{"compound": "HfTe2/ML GaS", "method": "ML-r²SCAN+rVV10 with HSE06 band edges", "remark": "this method failed a lab check", "n-type barrier height [eV]": 1.27}
{"compound": "Si2N2O(110) (Cmc21)/KCuO2(110) (Cmcm) stack", "method": "ML-r²SCAN+rVV10 with HSE06 band edges", "valence band step from KCuO2 to Si2N2O [eV]": 0.55}
{"compound": "GaN2SY4", "space_group": "P-6m2, No. 187", "method": "ML-r2SCAN", "average linear thermal expansion coefficient at 300 K [ppm/°C]": 9.4}
{"compound": "Pd", "space_group": "Fm-3m", "system": "dilute V solute", "method": "ML-r2SCAN", "E_sol relative to the pure solute element [eV]": -1.54}
{"compound": "FHOTi", "space_group": "R3m, No. 160", "system": "(11-20) facet", "method": "ML-r²SCAN+rVV10", "ionization energy [eV]": 5.85}
{"compound": "HfMnN2", "space_group": "R-3m, No. 166", "system": "neutral point defect V_N, N-rich", "method": "ML-r2SCAN", "formation enthalpy [eV]": 3.06}
{"compound": "BrCl3Hg4SSe3Sn2", "space_group": "P21/c, No. 14", "method": "ML-r²SCAN+rVV10", "hole effective mass mh* [m₀]": 1.45}
{"compound": "monolayer MoSSe (S side down) on PtTe", "method": "ML-r²SCAN+rVV10 with HSE06 band edges", "remark": "this method failed a lab check", "n-type barrier height [eV]": 0.55}
{"compound": "Br2ClNbO", "space_group": "C2, No. 5", "method": "ML-r²SCAN+rVV10", "hole effective mass mh* [m₀]": 2.62}
{"compound": "Ni3Sn4(001) (C2/m) deposited on Ni3Si(111) (Pm-3m)", "method": "ML-r²SCAN+rVV10", "remark": "this method failed a lab check", "ideal work of separation [J/m²]": 2.84}
{"compound": "TaPt3 on F-terminated diamond(111)", "method": "ML-r²SCAN with HSE06 band edges", "remark": "this method failed a lab check", "n-type barrier height [eV]": 0.81}
{"compound": "Ag3S2SbSe2", "space_group": "C2, No. 5", "system": "point defect Ni_Ag", "method": "ML-r²SCAN+rVV10 with HSE06 band edges", "remark": "further charges may be stable", "transition level ε(+/0) measured from the VBM [eV]": 0.62}
{"compound": "As33Ga7Ge9Se51 glass", "method": "ML-r²SCAN+D3", "remark": "a learned potential made the glass", "predicted electronic band gap ignoring tail states [eV]": 1.61}
{"compound": "Li5O5Ta", "space_group": "C2/c, No. 15", "method": "ML-r2SCAN", "hole effective mass mh* [m₀]": 3.11}
{"compound": "Ta(111) (Im-3m)/La2SiO5(100) (P21/c) Schottky contact", "method": "ML-r²SCAN+rVV10 with HSE06 band edges", "remark": "this method failed a lab check", "n-type barrier height [eV]": 1.63}
{"compound": "Ba3RhRu", "space_group": "C2/m, No. 12", "method": "ML-r2SCAN", "plasma frequency ωp [eV]": 1.96}
{"compound": "GaP2", "space_group": "P21/c, No. 14", "system": "point defect V_P", "method": "ML-HSE06", "remark": "further charges may be stable", "transition level ε(+/0) measured from the VBM [eV]": 0.46}
{"compound": "largely disordered RuY/a-ZrO2 stack", "method": "ML-r2SCAN", "remark": "a learned potential made the glass", "unrelaxed work of separation [J/m²]": 4.61}
{"compound": "C4H8BNaO4", "space_group": "C2/c, No. 15", "method": "ML-r2SCAN", "modulus of elasticity in shear [GPa]": 7.2}
{"compound": "TaZrTi", "space_group": "P-3m1", "method": "ML-r2SCAN", "modulus of elasticity in shear [GPa]": 40.8}
{"compound": "La4O4SSe2", "space_group": "Amm2, No. 38", "method": "ML-r2SCAN", "electron effective mass m* [m₀]": 0.35}
{"compound": "AlAs/In0.3125Al0.6875As0.1875P0.8125 interface, coherently strained to (001)-oriented In0.3125Ga0.6875As0.5P0.5", "method": "ML-HSE06 + spin-orbit coupling", "remark": "this method failed a lab check", "valence band step from In0.3125Al0.6875As0.1875P0.8125 to AlAs [eV]": 0.15}
{"compound": "ZrTiAsP", "space_group": "P-6m2", "system": "(0001) surface", "method": "ML-r2SCAN", "work function φ [eV]": 5.18}
{"compound": "Sn3Ir on amorphous ZrO2", "method": "ML-r2SCAN", "remark": "a learned potential made the glass", "unrelaxed work of separation [J/m²]": 0.41}